Rough figures, taken from calculations and perturbed at random

We ran approximate HSE on Lu on Hf's site next to interstitial Cu in monoclinic HfO2 (P21/c) and found that its (2+/+) level relative to the valence band maximum is 0.91 eV.